# A fitted model's guesses for materials that may not exist

ML-r²SCAN+rVV10 predicts that rhombohedral BaRaB4O8 in R3 has an electron effective mass of 0.5 m_e.
ML-r2SCAN gives triclinic Cs3KSrCu3F12 in P-1 an electron effective mass of 11 m_e.
ML-r2SCAN predicts that orthorhombic strontium peroxide (SrO2) in Pna21 has an electron effective mass of 1.8 m_e.
ML-r²SCAN+U predicts that BaSm2CuO5 in P4/mbm has an electron effective mass of 11 m_e.
ML-r2SCAN gives BaZnS2 in Pnma an electron effective mass of 0.5 m_e.
ML-r2SCAN predicts that monoclinic SrRhF6 in C2/m has an electron effective mass of 17 m_e.
ML-r2SCAN gives hexagonal Ba4Nb3VGa4O20 in P63/mmc an electron effective mass of 6 m_e.
ML-r2SCAN predicts that Na2ZrSi4O11 in C2/c has an electron effective mass of 0.7 m_e.
ML-r2SCAN predicts that scheelite-type samarium vanadate has an electron effective mass of 3 m_e.
ML-r2SCAN predicts that monoclinic Zn5In2S8 in C2 has an electron effective mass of 0.22 m_e.
ML-r²SCAN+rVV10 gives NaMgInSe3 in Pca21 an electron effective mass of 0.25 m_e.
ML-r²SCAN+rVV10 gives C3H5N4NaO6 in P21/c an electron effective mass of 10 m_e.
ML-r2SCAN predicts that Lu9Sc3RuS20 in P-4 has an electron effective mass of 4 m_e.
ML-r²SCAN+rVV10 gives Cs3Mn3FeCo2Se9 in Cmcm an electron effective mass of 6 m_e.
ML-HSE06 with spin-orbit coupling where it matters, over all directions predicts that trigonal NaLi2YP2 in P-3m1 has an electron effective mass of 0.5 m_e.
ML-r²SCAN+rVV10 predicts that monoclinic Cs3Na2Li5Lu3Sc2Cl25 in C2/c has an electron effective mass of 14 m_e.
ML-r²SCAN+rVV10 predicts that monoclinic Ce2B9H20C9O24F2 in Cc has an electron effective mass of 44 m_e.
ML-r²SCAN, without spin-orbit coupling, over all directions gives tetragonal Cu3Ga3Ge5P8S4 in I-4 an electron effective mass of 0.4 m_e.
ML-r2SCAN gives monoclinic Sb9As2PO18 in Cm an electron effective mass of 1.1 m_e.
ML-r²SCAN+rVV10 predicts that monoclinic ordered SiSe0.5S1.5 in Cm has an electron effective mass of 0.8 m_e.
ML-r2SCAN gives Zn2CrO5 in C2/m an electron effective mass of 4 m_e.
ML-r2SCAN predicts that triclinic BaCa5FeCN6 in P-1 has an electron effective mass of 2.0 m_e.
ML-r²SCAN+rVV10 predicts that monoclinic C6H3KF2O4 in Cc has an electron effective mass of 6 m_e.
ML-r2SCAN gives monoclinic SrZnAs2O7 in P21/c an electron effective mass of 0.4 m_e.
ML-r²SCAN+rVV10 gives Mg4Al6O13 in I4cm an electron effective mass of 0.4 m_e.
ML-r²SCAN+rVV10 predicts that tetragonal C6H7As3O in I-42d has an electron effective mass of 2.0 m_e.
ML-r2SCAN predicts that K3GaF6 in P21/c has an electron effective mass of 0.6 m_e.
ML-r²SCAN+rVV10 gives triclinic C30H16CuN6Hg2 in P-1 an electron effective mass of 10 m_e.
ML-r²SCAN+rVV10, without spin-orbit coupling, over all directions predicts that orthorhombic ordered BeTe0.5Se0.5 in Cmmm has an electron effective mass of 0.4 m_e.
ML-r²SCAN+rVV10 gives C18H11BrCl2N2O in P-1 an electron effective mass of 7 m_e.
ML-r2SCAN predicts that CaBe2F6 in C2/c has an electron effective mass of 0.6 m_e.
ML-r²SCAN+rVV10 gives monoclinic NaSn2SbCl8 in P2/m an electron effective mass of 0.8 m_e.